Machine-learning estimates, not calculations

| compound | theory | work of separation [J/m²] |
|---|---|---|
| P63/mmc Pt2B(0001) on Pnma NiSi(111) | ML-predicted r²SCAN+rVV10 | 3.56 |
| Cmcm CaTi2O4(001) on Ccce AuSn4(010) | ML-predicted r²SCAN+rVV10 | 1.31 |